formula; space group; theory; remark; result
Cr2Ti5O13; P-1; ML-r2SCAN+U; -; bulk modulus 216 GPa
Al₀.₀₆₂₅In₀.₉₃₇₅As/ZnTe heterojunction, strained to CdSe₀.₈₇₅Te₀.₁₂₅ (001); -; ML-HSE06 with spin–orbit coupling; this method failed a lab check; electron barrier from the first layer into the second 1.46 eV
amorphous Si₀.₇₅Ge₀.₂₅O₀.₈₇₈N₀.₇₄₈; -; ML-r2SCAN+rVV10; a learned potential made the glass; density 3.15 g/cm³
Ba0.5Pb0.5Hf0.75Ti0.25O3/BaSnO3 on BiAl0.25Sc0.75O3(001); -; an ML model of a dielectric-dependent hybrid with spin–orbit coupling; this method failed a lab check; hole barrier from the first layer into the second 1.33 eV